# A fitted model's guesses (not calculations)

Ag2 Mg1 Si1 Te4 (space group I-42m), fluorine atom occupying a tellurium lattice site, in the growth that favours it most; ML-r2SCAN+rVV10 with HSE06 band edges (remark: further charges may be stable); ΔEf(q = -1) with the Fermi energy at the VBM: 3.0 eV
As1 Ru1 Se1 (space group P21/c), fluorine atom occupying a selenium lattice site, in the growth that favours it most; ML-r2SCAN with HSE06 band edges (remark: further charges may be stable); ΔEf(q = -1) with the Fermi energy at the VBM: 2.8 eV
chalcopyrite AgInTe2, tin atom occupying an indium lattice site, in the growth that favours it most; ML-r2SCAN+rVV10 with HSE06 band edges (remark: further charges may be stable); ΔEf(q = -1) with the Fermi energy at the VBM: 1.8 eV
Ca5 Ge3 O11 (space group P-1), hydrogen interstitial defect, in the growth that favours it most; ML-r2SCAN with HSE06 band edges (remark: further charges may be stable); ΔEf(q = -1) with the Fermi energy at the VBM: 5.2 eV
NaCd2InS4 (space group I-42m), Na vacancy, in the growth that favours it most; ML-r2SCAN with HSE06 band edges (remark: further charges may be stable); ΔEf(q = -1) with the Fermi energy at the VBM: 2.1 eV
As1 Be2 Sb3 Si2 (space group C2), aluminum atom occupying a silicon lattice site, in the growth that favours it most; ML-r2SCAN with HSE06 band edges (remark: further charges may be stable); ΔEf(q = -1) with the Fermi energy at the VBM: 0.6 eV
Be1 P2 (space group C2/c), hydrogen interstitial defect, in the growth that favours it most; ML-r2SCAN with HSE06 band edges (remark: further charges may be stable); ΔEf(q = -1) with the Fermi energy at the VBM: 3.5 eV
Be1 Se4 Zn3 (space group P-43m), titanium atom occupying a beryllium lattice site, in the growth that favours it most; ML-r2SCAN with HSE06 band edges (remark: further charges may be stable); ΔEf(q = -1) with the Fermi energy at the VBM: 4.5 eV
Bi2 S1 Te2 (space group R-3m), zirconium atom occupying a bismuth lattice site, in the growth that favours it most; ML-r2SCAN+rVV10 with HSE06 band edges (remark: further charges may be stable); ΔEf(q = -1) with the Fermi energy at the VBM: 2.1 eV
Al1 B1 Cu2 S4 (space group I-4), iron atom occupying a copper lattice site, in the growth that favours it most; ML-r2SCAN with HSE06 band edges (remark: further charges may be stable); ΔEf(q = -1) with the Fermi energy at the VBM: 4.2 eV
Mo1 Se2 Te2 W1 (space group P-6m2), nitrogen atom occupying a tellurium lattice site, in the growth that favours it most; ML-r2SCAN+rVV10 with HSE06 band edges (remark: further charges may be stable); ΔEf(q = -1) with the Fermi energy at the VBM: 1.8 eV
Na2 Pt1 Se2 (space group Cmc21), nitrogen atom occupying a selenium lattice site, in the growth that favours it most; ML-r2SCAN with HSE06 band edges (remark: further charges may be stable); ΔEf(q = -1) with the Fermi energy at the VBM: 4.7 eV